CaNi₂Zn₁₀ (space group Cmcm, #63)
functional: ML-DFT (r2SCAN)
Im ε_inter at ħω = 1.5 eV: 23.4